Estimates for ideal, clean interfaces

Compound	Functional	Remark	Work of separation [J/m²]
hexagonal Pd2Si(0001)/tetragonal Pt3Ge(101) junction	surrogate r²SCAN+rVV10	-	3.13
cubic V3Si(100)/cubic YZn(100) junction	surrogate r²SCAN+rVV10	-	3.05
cubic Laves phase YNi2(110)/body-centered tetragonal In(001) junction	surrogate r²SCAN+rVV10	-	2.63
P213 CoSi(110) on Pnma CaSnO3(100)	surrogate r²SCAN+rVV10	this method failed a lab check: work of separation	1.91
cubic YB12(100)/face-centered cubic Ag(111) junction	surrogate r²SCAN+rVV10	-	1.84
tetragonal Cu2WS4(001)/β-NaN3(01-12) junction	surrogate r²SCAN+rVV10	-	0.25
P42/mnm TiO2(110) on P63cm GdInO3(10-10)	surrogate r²SCAN+rVV10	-	1.33
Pm-3m LaPd3(111) on P21/m HfSe3(001)	surrogate r²SCAN+rVV10	this method failed a lab check: work of separation	1.43
MoSi2(101) (molybdenum disilicide structure) covered by Zn(0001)	surrogate r²SCAN+rVV10	this method has passed no lab check, and failed one on pairs that react	1.91
cubic Ir(100)/SiO2(101) (P43212) junction	surrogate r²SCAN+rVV10	this method failed a lab check: work of separation	2.01
Pbcn Mo2C(101) on P6/mmm TiB2(10-12)	surrogate r²SCAN+rVV10	-	4.72
Pnma Ir2Si(100) on Fm-3m CaO(100)	surrogate r²SCAN+rVV10	this method failed a lab check: work of separation	1.66